Machine-learning estimates, not calculations

| crystal | space group | case | functional | result |
|---|---|---|---|---|
| monoclinic HfO₂ | P2₁/c, monoclinic | complex formed by a substitutional Si impurity at the O site and an O self-interstitial (Si_{O}–Oᵢ) | estimated HSE06 hybrid DFT | binding energy of the complex (positive if bound) for n-type limit, E_F = E_c -0.13 eV |
| 4H-SiC | - | complex formed by a substitutional Ag impurity at the C site and a substitutional Al impurity at the Si site (Ag_{C}–Al_{Si}) | ML-estimated HSE06 hybrid DFT | binding energy of the complex (positive if bound) for Ag_{C}²⁺ + Al_{Si}⁻ ⇌ (Ag_{C}–Al_{Si})⁺ 1.62 eV |
| monoclinic Ga₂O₃ | - | complex formed by a substitutional Nb impurity at the Ga site and a substitutional Sn impurity at the Ga site (Nb_{Ga}–Sn_{Ga}) | estimated HSE06 hybrid DFT | binding energy of the complex (positive if bound) for Nb_{Ga}²⁺ + Sn_{Ga}⁺ ⇌ (Nb_{Ga}–Sn_{Ga})³⁺ -0.66 eV |